Machine-learning estimates, not calculations

ML-predicted r2SCAN+rVV10 gives I4/mmm Na2HgO2(001) on Cmcm CaSO4(010) a work of separation of 0.37 J/m².
ML-predicted r2SCAN+rVV10 gives Pna21 CdP2(100) on Fm-3m NaF(100) a work of separation of 0.29 J/m².
ML-predicted r2SCAN+rVV10 predicts that P4/mmm NbRu(101) on C2/c NdNbO4(010) (remark: this method failed a lab check: work of separation) has a work of separation of 1.9 J/m².
ML-predicted r2SCAN+rVV10 predicts that cubic Co(111) with a cubic TmAu(110) overlayer has a work of separation of 3.28 J/m².
ML-predicted r2SCAN+rVV10 gives hexagonal NbB2(0001) with a hexagonal Ni3N(0001) overlayer a work of separation of 5.42 J/m².
ML-predicted r2SCAN+rVV10 gives R-3m RbHoS2(0001) on P63/mmc LaSeF(10-12) a work of separation of 0.47 J/m².
ML-predicted r2SCAN+rVV10 gives the ZnF2(100) (rutile type)/Mg(0001) interface (remark: this method has passed no lab check, and failed one on pairs that react) a work of separation of 1.3 J/m².
ML-predicted r2SCAN+rVV10 predicts that monoclinic Y2SiO5(11-1) with a cubic MgAu(111) overlayer (remark: this method failed a lab check: work of separation) has a work of separation of 1.4 J/m².
ML-predicted r2SCAN+rVV10 predicts that cubic Ag(111) with a cubic NbIr3(110) overlayer has a work of separation of 3.1 J/m².
ML-predicted r2SCAN+rVV10 predicts that monoclinic InTaO4(010) with a tetragonal HfO2(001) overlayer has a work of separation of 2.13 J/m².
ML-predicted r2SCAN+rVV10 predicts that rhombohedral BaSnF6(10-10) with a trigonal MgCl2(0001) overlayer has a work of separation of 0.16 J/m².
ML-predicted r2SCAN+rVV10 gives orthorhombic Ga(001) with a cubic NiAl(110) overlayer a work of separation of 2.01 J/m².
ML-predicted r2SCAN+rVV10 predicts that orthorhombic PtGe2(010) with a tetragonal Zr2Si(001) overlayer has a work of separation of 3.36 J/m².
ML-predicted r2SCAN+rVV10 predicts that tetragonal CaCrO4(110) with an orthorhombic LaYO3(110) overlayer has a work of separation of 1.26 J/m².
ML-predicted r2SCAN+rVV10 gives P4/nmm LaOCl(001) on I4/mmm Sr2ZnN2(001) a work of separation of 0.34 J/m².
ML-predicted r2SCAN+rVV10 gives Pm-3m TbHg(100) on Pm-3m VRh3(100) a work of separation of 4.05 J/m².
ML-predicted r2SCAN+rVV10 gives orthorhombic CaZrO3(100) with a cubic CoS2(100) overlayer (remark: this method failed a lab check: work of separation) a work of separation of 0.77 J/m².
ML-predicted r2SCAN+rVV10 gives cubic Sr3SnO(110) with a hexagonal MnBi(10-10) overlayer a work of separation of 0.9 J/m².
ML-predicted r2SCAN+rVV10 predicts that hexagonal SrPd5(10-10) with a hexagonal YGa2(11-20) overlayer has a work of separation of 3.91 J/m².
ML-predicted r2SCAN+rVV10 predicts that hexagonal Be(0001) with a cubic NiSi2(111) overlayer has a work of separation of 2.17 J/m².
ML-predicted r2SCAN+rVV10 predicts that cubic Cu(100) with an orthorhombic FeB(001) overlayer has a work of separation of 3.2 J/m².
ML-predicted r2SCAN+rVV10 gives Fd-3m LiZn(111) on P-62m CaAgAs(10-10) (remark: this method failed a lab check: work of separation) a work of separation of 1.95 J/m².
ML-predicted r2SCAN+rVV10 predicts that I4/mcm Ta2B(101) on Cmcm ZrGe2(001) has a work of separation of 3.44 J/m².
ML-predicted r2SCAN+rVV10 predicts that C2/m Lu2Si2O7(110) on Pnna GeAsSe(001) has a work of separation of 0.28 J/m².